Within ML-r2SCAN+rVV10, Rh4Ti3Te4 in I-42m, No. 121 (remark: without LO-TO splitting) is found to have a highest zone-center phonon frequency of 272 cm-1. Mg2YFe3O8 in P4/mmm was studied in ML-r2SCAN+U (remark: without LO-TO splitting), where its highest zone-center phonon frequency equals 698 cm-1. Within ML-r2SCAN+rVV10, Cs3ScSb2 in Ibam (remark: without LO-TO splitting) is found to have a highest zone-center phonon frequency of 232 cm-1. Bi2YTa3O12 in Pc was studied in ML-r2SCAN+U (remark: without LO-TO splitting), where its highest zone-center phonon frequency equals 899 cm-1. ordered Sc1.5Ga0.5N in P6_3/mmc, No. 194 was studied in ML-r²SCAN (remark: without LO-TO splitting), where its highest zone-center phonon frequency equals 557 cm-1. Within ML-r²SCAN, YH2 in Fm-3m (remark: without LO-TO splitting) is found to have a highest zone-center phonon frequency of 1069 cm-1. Within ML-r²SCAN, Tm2CuO4 in P4/ncc, No. 130 (remark: without LO-TO splitting) is found to have a highest zone-center phonon frequency of 642 cm-1. Within ML-r²SCAN, Mg14Mn15Ge21 in Im-3m, No. 229 (remark: without LO-TO splitting) is found to have a highest zone-center phonon frequency of 305 cm-1. V8Ga8Ni7Au in Pnma, No. 62 was studied in ML-r²SCAN (remark: without LO-TO splitting), where its highest zone-center phonon frequency equals 305 cm-1. YZn2Sn2 in P4/nmm was studied in ML-r²SCAN (remark: without LO-TO splitting), where its highest zone-center phonon frequency equals 220 cm-1. PdSi2P3 in C222_1, No. 20 was studied in ML-r²SCAN (remark: without LO-TO splitting), where its highest zone-center phonon frequency equals 509 cm-1. Zn2Ca(BO3)2 in C2/c was studied in ML-r2SCAN0 (remark: without LO-TO splitting), where its highest zone-center phonon frequency equals 1351 cm-1. Within ML-r²SCAN, Ca3O2 in R-3, No. 148 (remark: without LO-TO splitting) is found to have a highest zone-center phonon frequency of 423 cm-1. Within ML-r2SCANh, Mg2GaPN4 in P1, No. 1 (remark: without LO-TO splitting) is found to have a highest zone-center phonon frequency of 947 cm-1. Within ML-r²SCAN, BaMg(WO4)2 in R-3, No. 148 (remark: without LO-TO splitting) is found to have a highest zone-center phonon frequency of 954 cm-1. La3Ga4Ni6Te8 in Cmcm, No. 63 was studied in ML-r2SCAN+rVV10 (remark: without LO-TO splitting), where its highest zone-center phonon frequency equals 264 cm-1.